Estimated by a model fitted to DFT

| Crystal | Method | Remark | Interfacial work of separation [J m-2] |
|---|---|---|---|
| P4/mmm CoPt(001) on I4/mmm Bi2O2Se(101) | ML-r2SCAN+rVV10 | this method failed a lab check: work of separation | 1.87 |
| film of cubic Lu₂Ti₂O₇(110) on monoclinic Cu₂SiS₃(010) | ML-r2SCAN+rVV10 | - | 1.1 |
| film of cubic ScSe(100) on cubic KZnF₃(100) | ML-r2SCAN+rVV10 | this method failed a lab check: work of separation | 1 |
| film of trigonal MgAl₂C₂(0001) on antifluorite Li₂O(111) | ML-r2SCAN+rVV10 | - | 1.82 |
| Pm-3m ZrIr3(100) on Cmcm YSi(001) | ML-r2SCAN+rVV10 | - | 4.65 |
| P63/mmc V2AlC(0001) on P63mc PbI2(0001) | ML-r2SCAN+rVV10 | this method failed a lab check: work of separation | 1.25 |
| film of tetragonal TiAl(110) on orthorhombic PtF₄(010) | ML-r2SCAN+rVV10 | this method failed a lab check: work of separation | 5.58 |
| Pm-3m VRh3(100) on P4/mmm FePt(101) | ML-r2SCAN+rVV10 | - | 4.72 |
| film of aragonite-type LaBO₃(101) on orthorhombic GeAsSe(001) | ML-r2SCAN+rVV10 | - | 0.36 |
| Cmcm YGe3(010) on Pbcn FeAl3Si2(001) | ML-r2SCAN+rVV10 | - | 2.54 |
| film of orthorhombic YGe(010) on TaN(101̄1) [P6̄2m] | ML-r2SCAN+rVV10 | - | 2.58 |
| film of cubic HfC(100) on cubic InP(110) | ML-r2SCAN+rVV10 | this method failed a lab check: work of separation | 0.97 |
| film of bcc Nb(110) on tetragonal Ag₂BaGeS₄(001) | ML-r2SCAN+rVV10 | this method failed a lab check: work of separation | 2.46 |
| film of cubic PbSe(100) on stannite Cu₂CdGeTe₄(001) | ML-r2SCAN+rVV10 | - | 0.51 |
| film of A15 Nb₃Au(110) on orthorhombic YGe(010) | ML-r2SCAN+rVV10 | - | 3.18 |
| Al(111) deposited on YF₃(111) | ML-r2SCAN+rVV10 | this method failed a lab check: a work of adhesion's change between two substrates | 0.55 |
| Fm-3m Co2MnAl(110) on Pnma YScO3(100) | ML-r2SCAN+rVV10 | this method failed a lab check: work of separation | 1.85 |
| film of cubic CaS(100) on cubic BaZrO₃(110) | ML-r2SCAN+rVV10 | - | 0.83 |
| film of cubic HfN(100) on fcc Au(110) | ML-r2SCAN+rVV10 | - | 2.49 |
| I4/m Ba2CaWO6(001) on Pnnm FeAs2(101) | ML-r2SCAN+rVV10 | - | 1.23 |
| film of NaTl-type LiGa(111) on fcc Co(111) | ML-r2SCAN+rVV10 | - | 2.45 |
| Na(110) on LaOCl(001) (matlockite structure) | ML-r2SCAN+rVV10 | this method failed a lab check: a work of adhesion's change between two substrates | 0.3 |
| film of cubic BP(100) on orthorhombic Te₂SO₇(010) | ML-r2SCAN+rVV10 | - | 1.05 |
| film of orthorhombic FeP₂(001) on layered LiNbO₂(0001) | ML-r2SCAN+rVV10 | - | 1.24 |